# Estimates from a network trained on simulations for real and hypothetical materials (not calculations)

NiGa contact on GaN(101̄0) by ML-r²SCAN => interfacial energy 1.4 J/m^2
TiIr₃ contact on c-BN(110) by ML-r²SCAN => interfacial energy 3.6 J/m^2
PdCu3 on Cd2SeTe(110) by ML-r²SCAN => interfacial energy 0.8 J/m^2
LaNi₃ contact on AlGaN₂(0001) by ML-r²SCAN => interfacial energy 0.7 J/m^2
Sc3CoC4 on BAs(110) by ML-r²SCAN => interfacial energy 0.1 J/m^2
VSb₂ contact on InGaP₂(001) by ML-r²SCAN => interfacial energy 0.7 J/m^2
Sc₃FeC₄ contact on BP(001) by ML-r²SCAN => interfacial energy 0.5 J/m^2
HfNi₂Ga contact on BP(001) by ML-r²SCAN => interfacial energy 1.0 J/m^2
NbAu₂ contact on 4H-SiC(0001̄) by ML-r²SCAN => interfacial energy 1.8 J/m^2
VP on ZnO(000-1) by ML-r²SCAN => interfacial energy -0.4 J/m^2
HfGe2 on CdSe(10-10) by ML-r²SCAN => interfacial energy -0.3 J/m^2
Nb3Sn on GaAs(001) by ML-r²SCAN => interfacial energy 0.5 J/m^2
Zr₂Rh contact on β-Ga₂O₃(2̄01) by ML-r²SCAN => interfacial energy -4.5 J/m^2
PdGe contact on β-Ga₂O₃(2̄01) by ML-r²SCAN => interfacial energy 1.4 J/m^2
PdGe on InGaP2(110) by ML-r²SCAN => interfacial energy 0.7 J/m^2
NbO contact on β-Ga₂O₃(010) by ML-r²SCAN => interfacial energy -1.5 J/m^2
MoIr₃ contact on 3C-SiC(001) by ML-r²SCAN => interfacial energy 1.6 J/m^2
ZrNi contact on BP(110) by ML-r²SCAN => interfacial energy 0.5 J/m^2
RhGa contact on SiGe(110) by ML-r²SCAN => interfacial energy 0.5 J/m^2
YIn on Si(110) by ML-r²SCAN => interfacial energy 0.1 J/m^2
VNi₂Ga contact on ZnO(101̄0) by ML-r²SCAN => interfacial energy 1.0 J/m^2
OsO2 on AlGaSb2(001) by ML-r²SCAN => interfacial energy -3.8 J/m^2
HfMo₂ contact on Si(111) by ML-r²SCAN => interfacial energy 0.1 J/m^2
ZrC on Ge(111) by ML-r²SCAN => interfacial energy 0.5 J/m^2
PtZn contact on c-BN(110) by ML-r²SCAN => interfacial energy 3.9 J/m^2
LaPd₅ contact on CdTe(001) by ML-r²SCAN => interfacial energy -0.2 J/m^2
ScP on GaSb(110) by ML-r²SCAN => interfacial energy 0.8 J/m^2
Y3Si5 on c-BN(110) by ML-r²SCAN => interfacial energy 2.8 J/m^2
ZrB₂ contact on BeTe(001) by ML-r²SCAN => interfacial energy 1.6 J/m^2
LaPt5 on InGaP2(001) by ML-r²SCAN => interfacial energy 0.1 J/m^2
PtSn contact on CdTe(001) by ML-r²SCAN => interfacial energy 0.8 J/m^2
Ni contact on CdZnTe₂(110) by ML-r²SCAN => interfacial energy 1.3 J/m^2